Estimates for ideal, clean interfaces

Formula  Theory  Remark  Result
Ti$_2$O(01$\bar{1}$1) (P$\bar{3}$m1) deposited on Sn(100) (I4$_1$/amd)  surrogate r²SCAN+rVV10  -  interface separation energy 2.12 J/m^2
TiAlN$_2$(110) (P4/mmm) [rock salt (100)] deposited on ZnFe$_2$O$_4$(100) (Fd$\bar{3}$m)  surrogate r²SCAN+rVV10  this method failed a lab check: work of separation  interface separation energy 2.97 J/m^2
Ca-terminated orthorhombic perovskite-type CaZrO$_3$(010)/Hf(0001) interface  surrogate r²SCAN+rVV10  this method failed a lab check: a work of adhesion's change between two substrates  work of interfacial separation per unit area 1.78 J/m^2
Zr$_2$Si(001) (I4/mcm) deposited on ThGe(100) (Fm$\bar{3}$m)  surrogate r²SCAN+rVV10  -  interface separation energy 2.95 J/m^2
NaMgF$_3$(010) (Pnma) deposited on AlGaN$_2$(100) (Pmc2$_1$) [wurtzite (11-20)]  surrogate r²SCAN+rVV10  -  interface separation energy 2 J/m^2
R32 Ni3S2(10-11) on Pa-3 MgSe2(100)  surrogate r²SCAN+rVV10  this method failed a lab check: work of separation  interface separation energy 0.57 J/m^2
YZn(100) (Pm$\bar{3}$m) deposited on SnSe$_2$(0001) (P$\bar{3}$m1)  surrogate r²SCAN+rVV10  this method failed a lab check: work of separation  interface separation energy 4.33 J/m^2
Nb$_3$B$_4$(101) (Immm) deposited on Zr$_2$Si(101) (I4/mcm)  surrogate r²SCAN+rVV10  -  interface separation energy 3.66 J/m^2
Sc$_5$Ge$_3$(10$\bar{1}$0) (P6$_3$/mcm) deposited on Hf$_5$Al$_3$N(10$\bar{1}$0) (P6$_3$/mcm)  surrogate r²SCAN+rVV10  -  interface separation energy 3.7 J/m^2
Ti$_3$AlN(100) (Pm$\bar{3}$m) deposited on Ag$_3$PO$_4$(100) (P$\bar{4}$3n)  surrogate r²SCAN+rVV10  this method failed a lab check: work of separation  interface separation energy 3.1 J/m^2
Fm-3m K2PdCl6(111) on R-3m CdCl2(0001)  surrogate r²SCAN+rVV10  -  interface separation energy 0.21 J/m^2
PbS(100) (Fm$\bar{3}$m) deposited on FeSi(100) (P2$_1$3)  surrogate r²SCAN+rVV10  -  interface separation energy 1.91 J/m^2
W(111) (Im$\bar{3}$m) deposited on CrI$_3$(0001) (R$\bar{3}$)  surrogate r²SCAN+rVV10  this method failed a lab check: work of separation  interface separation energy 1.44 J/m^2
rutile-type MgF$_2$(110)/Os(0001) interface  surrogate r²SCAN+rVV10  this method failed a lab check: a work of adhesion's change between two substrates  work of interfacial separation per unit area 0.71 J/m^2
LaNi$_2$(111) (Fd$\bar{3}$m) deposited on Bi$_4$Te$_3$(10$\bar{1}$4) (R$\bar{3}$m)  surrogate r²SCAN+rVV10  this method failed a lab check: work of separation  interface separation energy 2.09 J/m^2
Cr(100) (Im$\bar{3}$m) deposited on YNiSb(110) (F$\bar{4}$3m)  surrogate r²SCAN+rVV10  this method failed a lab check: work of separation  interface separation energy 2.18 J/m^2
CaCl$_2$(010) (Pnnm) deposited on Cu$_2$ZnSiTe$_4$(110) (I$\bar{4}$2m)  surrogate r²SCAN+rVV10  -  interface separation energy 0.44 J/m^2
CoGe(100) (C2/m) deposited on V$_2$C(110) (Pbcn)  surrogate r²SCAN+rVV10  -  interface separation energy 5.22 J/m^2
Im-3m V(100) on Pa-3 PdAs2(111)  surrogate r²SCAN+rVV10  -  interface separation energy 3.84 J/m^2
Fd-3m ZrW2(100) on Pnma Ir2Si(100)  surrogate r²SCAN+rVV10  -  interface separation energy 6.17 J/m^2
Fm-3m HgF2(110) on Pmmm KAuO2(010)  surrogate r²SCAN+rVV10  -  interface separation energy 0.69 J/m^2
ZrCl$_2$(0001) (R3m) deposited on SrBiO$_3$(011) (P2$_1$/c)  surrogate r²SCAN+rVV10  -  interface separation energy 0.2 J/m^2
P63/mmc V2AlC(0001) on Fd-3m ZnAl2O4(111)  surrogate r²SCAN+rVV10  this method failed a lab check: work of separation  interface separation energy 3.41 J/m^2
TiSe$_2$(0001) (P$\bar{3}$m1) deposited on Cu$_3$Al(100) (Pmmn)  surrogate r²SCAN+rVV10  -  interface separation energy 0.99 J/m^2
Pa-3 PdAs2(111) on P63/mmc Re(0001)  surrogate r²SCAN+rVV10  -  interface separation energy 3.29 J/m^2
Pt$_3$Ge$_2$(100) (Pnma) deposited on BaGeF$_6$(10$\bar{1}$0) (R$\bar{3}$m)  surrogate r²SCAN+rVV10  this method failed a lab check: work of separation  interface separation energy 0.39 J/m^2
Pbca ZnSb(100) on Pm-3m KMgF3(100)  surrogate r²SCAN+rVV10  -  interface separation energy 0.21 J/m^2
LiPb(01$\bar{1}$2) (R$\bar{3}$m) deposited on YPd$_3$(111) (Pm$\bar{3}$m)  surrogate r²SCAN+rVV10  -  interface separation energy 1.88 J/m^2
YSi$_2$(10$\bar{1}$0) (P6/mmm) deposited on Zr(10$\bar{1}$1) (P6$_3$/mmc)  surrogate r²SCAN+rVV10  -  interface separation energy 3.68 J/m^2
WSi$_2$(001) (I4/mmm) deposited on Ni$_2$Si(100) (Pnma)  surrogate r²SCAN+rVV10  -  interface separation energy 4.5 J/m^2
I-42d CuInSe2(101) on R-3m GaGeTe(0001)  surrogate r²SCAN+rVV10  -  interface separation energy 0.22 J/m^2
Ta$_2$B(101) (I4/mcm) deposited on ScAuSn(110) (F$\bar{4}$3m)  surrogate r²SCAN+rVV10  this method failed a lab check: work of separation  interface separation energy 3.24 J/m^2